| Compound | Symmetry | System | Functional | Remark | Result |
|---|---|---|---|---|---|
| C12H24I2CuN4O18Cs2 | P-1, #2 | - | ML-r2SCAN+rVV10 | - | bulk elastic modulus 20 GPa |
| Zn4FeTe4Se | I-4 | - | ML-r2SCAN+rVV10 and PBEsol+U | - | electronic dielectric constant 9 |
| monazite-type LaPO4(001)–Rh(111) interface | - | - | ML-r2SCAN+rVV10 | this method failed a lab check | separation work 0.9 J m⁻² |
| Hf0.62Si0.38O1.41N0.4 glass | - | - | ML-r2SCAN+rVV10 | a learned potential made the glass | per-atom formation energy -2.9 eV/atom |
| Hf10As19Se71 glass (at.%) | - | - | ML-DFT (r2SCAN) | a learned potential made the glass | static dielectric constant 12 |
| Cr2In4CoSb2Rh3 | Pmc21, #26 | - | ML-DFT (r2SCAN) | - | intraband plasma energy at the r2SCAN level 2.7 eV |
| Fd-3m HfW2(111) on Fd-3m Si(111) | - | - | ML-r2SCAN+rVV10 | this method failed a lab check | ideal work of separation (W_sep) 4.7 J m⁻² |
| V8As7PSe8 | P21/m | - | ML-r2SCAN+D4 | - | bulk elastic modulus 70 GPa |
| crystalline AlV on amorphous HfO2 with 7 O/nm² between them | - | - | ML-DFT (r2SCAN) | a learned potential made the glass | work of separation with slabs frozen at the interface geometry 2.6 J m⁻² |
| CdS/InAs0.0625P0.625Sb0.3125 on GaAs(110) | - | - | ML-HSE06 with spin–orbit coupling | this method failed a lab check | VBO (CdS relative to InAs0.0625P0.625Sb0.3125) -1.8 eV |
| GaAs3 | P-4m2, #115 | As vacancy (V(As)) diffusion, path: the easiest | ML-r2SCAN on a learned potential's paths | - | migration barrier 0.6 eV |
| (0001) ZnGa4Fe6Sn surface | P3m1, #156 | - | ML-DFT (r2SCAN) | - | surface formation energy 1.0 J m⁻² |
| tetragonal LiOH(001)/orthorhombic AlInN2(010) [wurtzite (10-10)] heterojunction | - | - | ML-r2SCAN+rVV10 with HSE06 band edges | - | VBO (LiOH relative to AlInN2) -2.4 eV |
| PbSn15Se32 | R-3m | (12-32) surface | ML-DFT (r2SCAN) | - | surface formation energy 0.3 J m⁻² |
| Ag2VO2(SbO4) | P-1, #2 | - | ML-r2SCAN+rVV10 | - | enthalpy of formation -1.5 eV/atom |
| Cu3NbS4 | P-43m, #215 | N-on-S substitution | ML-r2SCAN with HSE06 band edges | further charges may be stable | (-1/0) acceptor level above the valence band 0.9 eV |
| monoclinic Pd5B2(100) covered by tetragonal TiAl3(001) | - | - | ML-r2SCAN+rVV10 | this method failed a lab check | ideal work of separation (W_sep) 4.0 J m⁻² |
| (100) AgZnPS4 surface | I-4, #82 | - | ML-DFT (r2SCAN) | - | surface formation energy 0.3 J m⁻² |
| C15 PuRh2 | - | Rh/Pu site exchange, charge: 0 | ML-DFT (r2SCAN) | - | E_f (close antisite pair) 2.7 eV |
| Ti3Al2Bi2AsSe6 | P3m1, #156 | - | ML-DFT (r2SCAN) | - | enthalpy of formation -0.9 eV/atom |
| GeNbTe6 | P-1, #2 | - | ML-r2SCAN+rVV10 | - | bulk elastic modulus 27 GPa |
| BiAu3O6 | C2/m, #12 | neutral O-site vacancy, O-rich growth conditions | ML-hybrid DFT (HSE06) | - | formation enthalpy 1.3 eV |
| TiOs/4H-SiC(000-1) interface | - | - | ML-r2SCAN with HSE06 band edges | this method failed a lab check | Schottky barrier height for electrons 1.7 eV |
| Ba3GaAs3 | Pnma, #62 | - | ML-HSEsol | - | estimated bandgap energy 1.0 eV |
| IrO(OH) | Pmn21, #31 | (010) face, from the bulk band edges | ML-hybrid DFT (HSE06) | - | E_vac − E_VBM 4.7 eV |
| BiInO3/SrGeO3, (001) orientation, at the in-plane lattice constant of SrGeO3 | - | - | an ML model of a dielectric-dependent hybrid with spin–orbit coupling | this method failed a lab check | CBO (SrGeO3 relative to BiInO3) -2.1 eV |
| Sc2HfSe5 | Cmcm, #63 | - | ML-r2SCAN+rVV10 | - | estimated bandgap energy 1.2 eV |
| Hf0.42Al0.35Si0.23O1.11N0.48 glass | - | - | ML-r2SCAN with HSE06's shift | a learned potential made the glass; this method failed a lab check | estimated optical band gap Eg from the Tauc plot 4.2 eV |
| AlSnF7 | Imma | - | ML-r2SCAN+U | - | hole effective mass mp* 8 m_0 |
| LiClO4·3H2O | P63mc | (21-30) surface | ML-DFT (r2SCAN) | - | E_vac − E_VBM 7.5 eV |
| BaCuTa2O7 | P21 | - | ML-DFT (r2SCAN) | - | hole effective mass mp* 8 m_0 |
| (100) ZnLi surface | Imma, #74 | - | ML-RPBE | - | adsorption energy of atomic hydrogen at the GGA-RPBE level -0.1 eV |